Within ML-DFT (r2SCAN), tetragonal BaSrAg₂Te₂F₂ (space group P4mm) is found to have a largest longitudinal d of 2.4 pC/N.